Predictions of a model fitted to DFT for known or invented materials (not calculations).

ML-r²SCAN+rVV10 run on amorphous silicon zirconium oxide (Si0.92Zr0.08O2) (remark: a learned potential made the glass) finished: mass density = 2.41 g cm⁻³
ML-r²SCAN+rVV10 run on a-Ta–Ge–Si–As (50 at.% Ta, 15 at.% Ge, 25 at.% Si and 10 at.% As) (remark: a learned potential made the glass) finished: mass density = 11.44 g cm⁻³